- monoclinic LaCu5Si (P21/c, No. 14): ML-DFT (r2SCAN) shear modulus G 43.6 GPa